Estimated by a model fitted to DFT

Within ML-HSE06, Li on Zr's site next to Li on Zr's site in monoclinic ZrO2 is found to have a binding energy of the complex formed via Li_Zr(-1) + Li_Zr(-1) → Li_Zr–Li_Zr(-2) of 1.12 eV.
In replacing a C atom beside a B atom occupying a C site in zinc-blende SiC was studied in estimated HSE06 (remark: shallow levels aren't counted), where its transition level above valence band (+2/+1) equals 0.29 eV.